# Surrogate-model predictions for real and hypothetical materials (not first-principles results)

Crystal; Symmetry; Case; Functional; Remark; Result
C11H15N3O2; #176; -; ML-r2SCAN+rVV10; -; shear modulus G 5.5 GPa
Rh2P(111)/ScAl3N4(010) [wurtzite (11-20)]; -; -; ML-r2SCAN+rVV10 with HSE06 band edges; this method failed a lab check; Schottky barrier height for electrons 2.73 eV
two-layer HgSbSe3 slab; -; -; ML-r2SCAN+rVV10; this method failed a lab check; work of separation 0.366 J m⁻²
Co5Mn3O16; #8; -; ML-r2SCAN+U; -; predicted electronic band gap 1.14 eV
Ni18IrPd2; #148; -; ML-r2SCAN; -; formation enthalpy 0.04 eV/atom
Eu2CuO4; I4/mmm; -; ML-r2SCAN0; -; formation enthalpy -2.57 eV/atom
In0.3125Ga0.6875As0.75Sb0.25/GaSb heterostructure, coherently strained to (001)-oriented CdTe; -; -; ML-HSE06+SOC; this method failed a lab check; Ec(second layer) - Ec(first layer) 0.64 eV
amorphous Ti56Hf26Sr18 oxide; -; -; ML-r2SCAN+rVV10; a learned potential made the glass; Young's modulus (Y) 108 GPa
Ba4GaAl5WO16; #119; (1 0 0) slab; ML-r2SCAN; -; ionization energy 5.31 eV
Ta2AgAu; #162; -; ML-r2SCAN; -; formation enthalpy 0.04 eV/atom
Ta4V4Ga3Au; #156; -; ML-r2SCAN; -; plasma energy 2.04 eV
TlLiSe; #63; -; ML-r2SCAN+rVV10; -; formation enthalpy -0.86 eV/atom
Na(100)/GaAs(100), lattice match 2; -; -; ML-r2SCAN+rVV10; this method failed a lab check; work of separation 1.22 J m⁻²
P21/m MoTe2(001) on Fm-3m PbSe(110); -; -; ML-r2SCAN+rVV10 with HSE06 band edges; this method failed a lab check; Schottky barrier height for electrons 0.21 eV
amorphous germanium-tellurium-sulfur (35 at.% Ge, 29 at.% Te and 36 at.% S); -; -; ML-r2SCAN+rVV10; a learned potential made the glass; ρ 4.13 g/cm^3
Ti2Pd3O10; #35; (0 1 0) slab; ML-r2SCAN; -; ionization energy 7.19 eV